{"formula": "1L GaS/Cu(111)", "xc": "ML-r2SCAN+rVV10", "unrelaxed work of separation [J/m²]": 0.61}
{"formula": "1L MoSi2N4/TiC(100)", "xc": "ML-r2SCAN+rVV10", "unrelaxed work of separation [J/m²]": 0.39}
{"formula": "1L PtS2/Al(110)", "xc": "ML-r2SCAN+rVV10", "unrelaxed work of separation [J/m²]": 1.01}
{"formula": "1L PtSe2/HfTe2", "xc": "ML-r2SCAN+rVV10", "unrelaxed work of separation [J/m²]": 0.25}
{"formula": "1L PtTe2/Zn(10-10)", "xc": "ML-r2SCAN+rVV10", "unrelaxed work of separation [J/m²]": 0.53}
{"formula": "1L TiS3/As(0001)", "xc": "ML-r2SCAN+rVV10", "unrelaxed work of separation [J/m²]": 0.32}
{"formula": "monolayer MoSi2N4 on TiSe2", "xc": "ML-r2SCAN+rVV10", "unrelaxed work of separation [J/m²]": 0.29}
{"formula": "monolayer PdSe2 on NiTe2", "xc": "ML-r2SCAN+rVV10", "unrelaxed work of separation [J/m²]": 0.32}
{"formula": "1L h-BN/AuIn2(111)", "xc": "ML-r2SCAN+rVV10", "unrelaxed work of separation [J/m²]": 0.28}
{"formula": "monolayer SnO on Rh(100)", "xc": "ML-r2SCAN+rVV10", "unrelaxed work of separation [J/m²]": 2.68}
{"formula": "1L PbI2/Os(0001)", "xc": "ML-r2SCAN+rVV10", "unrelaxed work of separation [J/m²]": 0.61}
{"formula": "1L TiS3/Bi(01-12)", "xc": "ML-r2SCAN+rVV10", "unrelaxed work of separation [J/m²]": 0.38}
{"formula": "1L InSe/MoSi2(110)", "xc": "ML-r2SCAN+rVV10", "unrelaxed work of separation [J/m²]": 0.79}
{"formula": "1L BiOI/Ag(100)", "xc": "ML-r2SCAN+rVV10", "unrelaxed work of separation [J/m²]": 0.50}
{"formula": "1L α-In2Se3 (octahedral In down)/Pd(110)", "xc": "ML-r2SCAN+rVV10", "unrelaxed work of separation [J/m²]": 1.82}
{"formula": "monolayer SnSe on TiS2", "xc": "ML-r2SCAN+rVV10", "unrelaxed work of separation [J/m²]": 0.41}